Surrogate-model predictions for possibly hypothetical materials:

the a-SiO₂/a-HfO₂ heterostructure with a ternary oxide interlayer of 75 cation% Gd and 25 cation% Zr was studied in ML-r²SCAN (remark: a learned potential made the glass; this method failed a lab check; the HfO2 is largely crystalline), where its threshold voltage shift ΔVth equals -0.352 V.
Within ML-r²SCAN+rVV10 with HSE06 band edges, ML Sb₂Te₃ in contact with TaN(100) (remark: this method failed a lab check) is found to have an electron Schottky barrier of -0.36 eV.
Within ML-r²SCAN, the (10-14) surface of HgSc2S(BS3)2 (R32) is found to have an ionization energy of 6.20 eV.
the amorphous Ti₀.₂Hf₀.₈O₂/GaN heterojunction was studied in ML-r²SCAN with hybrid band edges (remark: a learned potential made the glass; this method failed a lab check), where its conduction-edge offset (barrier for electrons) equals 1.38 eV.